Within ML-r2SCAN meta-GGA, Al2 Cs3 F9 [P6_3/mmc] is found to have a polaron effective mass m*p (electron) of 1.67 m₀. Ag6 Na8 O13 Pb3 [P1] was studied in ML-r2SCAN meta-GGA, where its polaron effective mass m*p (electron) equals 0.69 m₀.